Estimated by a model fitted to DFT

## cubic Y2O3 (space group Ia-3), C on O's site next to interstitial Cu
ML-estimated HSE06 results
binding energy (positive if they attract) (C_O(-1) + Cu_i(+1) → C_O–Cu_i(0)): 1.45 eV

## zinc-blende GaAs (space group F-43m), interstitial vanadium next to As-site N
estimated hybrid DFT (HSE06) results
pairing energy (N(As)⁰ + vanadium(i)⁰ + e⁻ → (N(As)–vanadium(i))¹⁻, energy cost of separating the pair): 0.59 eV

## β-Ga2O3, Mg_Ga-Ta_Ga pair
ML-HSE06 results
fixed-charge binding energy (q = 0): 0.51 eV

## HfZrO4 (space group Pc), substitutional Sr on the Hf site and Al at a site normally held by Hf side by side, an ordered alloy
ML-HSE06 results
energy released by the reaction Al_Hf(-1) + Sr_Hf(-2) → Al_Hf–Sr_Hf(-3): 0.09 eV

## m-ZrO2, 1NN complex of substitutional Sc on the Zr site with one Re atom in place of a host Zr atom
surrogate HSE06 results
energy released by the reaction Re_Zr(-2) + Sc_Zr(-1) → Re_Zr–Sc_Zr(-3): -0.31 eV

## zinc-blende AlAs, Ge in place of one Al atom paired with Ta replacing an Al atom
ML-estimated HSE06 results
neutral-state association energy: 0.11 eV

## diamond-cubic Ge, Zn_Ge-Li_i complex
ML-estimated HSE06 results
binding energy of the neutral pair: 1.46 eV

## wurtzite GaN (space group P63mc), Nb on the Ga sublattice immediately neighbouring the Sn_Ga substitutional defect
ML-estimated HSE06 results
complex binding energy, Nb_Ga(+2) + Sn_Ga(+1) → Nb_Ga–Sn_Ga(+3): -0.86 eV

## diamond cubic Si, nearest-neighbor pair of an iron interstitial and platinum in place of one silicon atom
surrogate HSE06 results
binding energy (positive if they attract) (between neutral defects): 0.99 eV

## In0.5Ga0.5As, with In and Ga in alternate (001) planes (the real alloy is mostly random), 1NN complex of substitutional Ga on the In site with the N_As substitutional defect
ML-estimated HSE06 results
binding energy (positive if they attract) (between neutral defects): -0.14 eV

## monoclinic HfO2, Be substituting for Hf next to substitutional Ba on the Hf site
ML-HSE06 results
charge-conserving binding energy for Ba_Hf(0) + Be_Hf(-2) → Ba_Hf–Be_Hf(-2): 2.5 eV

## α-Al2O3, B on Al's site next to C on Al's site
estimated HSE06 results
binding energy of the +3 complex: 0.73 eV

## alpha-quartz SiO2 (space group P3221), Al on Si's site next to Re on Si's site
surrogate HSE06 results
fixed-charge binding energy (q = 0): 1.12 eV

## zinc-blende InP (space group F-43m), Ga at a site normally held by P and the P_i defect on neighbouring sites
ML-HSE06 results
Fermi-level-dependent binding energy at mid-gap: 1.8 eV

## bixbyite In2O3, first-neighbour pair formed by Ga occupying one In site and a single Si atom replacing O
estimated HSE06 results
binding energy with pair and constituents neutral: 0.93 eV

## diamond, O_C-Pt_C pair
ML-predicted HSE06 results
association energy for O_C(0) + Pt_C(-1) → O_C–Pt_C(-1): 4.51 eV